Approximate values from a learned model for possibly hypothetical materials (not simulated directly):

ML-r2SCAN+rVV10 run on BiGa₃Hf₄Te₆ (P2/c) finished: plasma frequency = 2.61 eV
ML-r²SCAN run on Ce₃Ga₂Ni₆Ge₇Pt₂ (I4/mmm) finished: shear modulus = 52 GPa